Approximate values from a learned model:

formula, space group, method, ionisation energy [eV]
ordered ZnTe₀.₁₂₅Se₀.₂₅S₀.₆₂₅ (111̄), No. 5, ML-r2SCAN, 6.07